# A fitted model's guesses for real and hypothetical materials (not first-principles results)

When the Br5Sc (001) surface in Cmcm is calculated with ML-r²SCAN+rVV10, the tensile surface stress averaged over directions is -0.02 N/m. We ran ML-DFT (r2SCAN) on the BNb2 (121) surface in Imma and found that its tensile surface stress averaged over directions is 2.74 N/m. We ran ML-DFT (r2SCAN) on the (310) surface of Nd5Ga24 in I-43m and found that its tensile surface stress averaged over directions is 1.37 N/m. We ran ML-DFT (r2SCAN) on the (100) surface of BaMgSn in Pnma and found that its tensile surface stress averaged over directions is 0.65 N/m. We ran ML-DFT (r2SCAN) on the (20-1) surface of Sc5HfC4 in C2/m and found that its tensile surface stress averaged over directions is 0.74 N/m. When the BC8SnTi10 (110) surface in Cmme is calculated with ML-DFT (r2SCAN), the tensile surface stress averaged over directions is 1.10 N/m. When the CaI6U (001) surface in C2/c is calculated with ML-r²SCAN+rVV10, the tensile surface stress averaged over directions is 0.07 N/m. When the (10-12) surface of Hf2N2S in P63/mmc is calculated with ML-DFT (r2SCAN), the tensile surface stress averaged over directions is 1.15 N/m. We ran ML-r²SCAN+rVV10 on the Se2Sr (100) surface in P4/nmm and found that its tensile surface stress averaged over directions is 0.54 N/m. When the (010) surface of V2Mn3Al in Cmmm is calculated with ML-DFT (r2SCAN), the tensile surface stress averaged over directions is 0.73 N/m. We ran ML-DFT (r2SCAN) on the (001) surface of Zr3Ir in Cmcm and found that its tensile surface stress averaged over directions is 1.22 N/m. We ran ML-DFT (r2SCAN) on the AgIn5Mg6 (100) surface in Immm and found that its tensile surface stress averaged over directions is 1.12 N/m.